{"formula": "Rb3Fe2F9", "sg": "P63/mmc", "case": "at 300 K", "xc": "ML-r²SCAN+U+rVV10", "percentage contribution of tunneling to thermal conductivity": 31.7}
{"formula": "barium magnesium bismuth nitride (Ba2MgBiN)", "sg": "P21/m", "case": "evaluated at temperature T = 300 K", "xc": "ML-r²SCAN+rVV10", "percentage contribution of tunneling to thermal conductivity": 5.2}
{"formula": "SnSb14O25", "sg": "I23", "case": "at 300 K", "xc": "ML-r²SCAN", "percentage contribution of tunneling to thermal conductivity": 51.7}
{"formula": "Ba4LiNaO12Re2", "sg": "P-1", "case": "evaluated at temperature T = 300 K", "xc": "ML-r²SCAN", "percentage contribution of tunneling to thermal conductivity": 31.3}
{"formula": "BeCdGe2S8Tl4", "sg": "P21/c", "case": "evaluated at temperature T = 300 K", "xc": "ML-r²SCAN+rVV10", "percentage contribution of tunneling to thermal conductivity": 43.6}
{"formula": "AgMg2InTe4", "sg": "P4/nmm", "case": "at 300 K", "xc": "ML-r²SCAN+rVV10", "percentage contribution of tunneling to thermal conductivity": 4.4}
{"formula": "lutetium cadmium selenide (Lu2CdSe4)", "sg": "Fd-3m", "case": "evaluated at temperature T = 300 K", "xc": "ML-r²SCAN", "percentage contribution of tunneling to thermal conductivity": 4.7}
{"formula": "Rb4BeSb2", "sg": "R3", "case": "at 300 K", "xc": "ML-r²SCAN+rVV10", "percentage contribution of tunneling to thermal conductivity": 16.9}
{"formula": "Co3Cu6In5P3S15V3", "sg": "P3", "case": "evaluated at temperature T = 300 K", "xc": "ML-r²SCAN", "percentage contribution of tunneling to thermal conductivity": 17.3}
{"formula": "KAuTe", "sg": "Pmma", "case": "at 300 K", "xc": "ML-r²SCAN+rVV10", "percentage contribution of tunneling to thermal conductivity": 11.7}
{"formula": "SrCo2WN4", "sg": "I-42m", "case": "at 300 K", "xc": "ML-r²SCAN", "percentage contribution of tunneling to thermal conductivity": 3.6}
{"formula": "SrNa2F8", "sg": "C2", "case": "at 300 K", "xc": "ML-r²SCAN+U", "percentage contribution of tunneling to thermal conductivity": 28.2}
{"formula": "nickel(II) fluoride", "sg": "P21/c", "case": "evaluated at temperature T = 300 K", "xc": "ML-r²SCAN", "percentage contribution of tunneling to thermal conductivity": 3.1}
{"formula": "Sb7Se10", "sg": "P-1", "case": "evaluated at temperature T = 300 K", "xc": "ML-r²SCAN+rVV10", "percentage contribution of tunneling to thermal conductivity": 36.6}
{"formula": "chalcopyrite BeN2Sn", "case": "evaluated at temperature T = 300 K", "xc": "ML-r²SCAN", "percentage contribution of tunneling to thermal conductivity": 0.6}
{"formula": "cesium strontium silver fluoride (Cs2Sr2AgF16)", "sg": "P1", "case": "evaluated at temperature T = 300 K", "xc": "ML-r²SCAN", "percentage contribution of tunneling to thermal conductivity": 35.3}